Approximate values from a learned model for materials that may not exist (not first-principles results).

ML-r2SCAN run on Ba10CaBe4Cu3W5O33 [#12] finished: energy of formation = -2.73 eV/atom
ML-r2SCAN run on Al5CoPt4 [P4/mmm] finished: energy of formation = -0.89 eV/atom
ML-r2SCAN run on CaLi2GaSi [R3] finished: energy of formation = -0.38 eV/atom
ML-r2SCAN+rVV10 run on SrY3Si4 [#59] finished: energy of formation = -0.80 eV/atom
ML-r2SCAN+rVV10 run on Si16H22F4Cl2N2 [#2] finished: energy of formation = -0.45 eV/atom
ML-r2SCAN run on CaCoIO6 [P312] finished: energy of formation = -1.42 eV/atom
ML-r2SCAN+rVV10 run on OsBr2Cl6 [P21/c] finished: energy of formation = -0.48 eV/atom
ML-r2SCAN run on Sr2Sc2(B2O5)(BO3)2 [P-1] finished: energy of formation = -3.17 eV/atom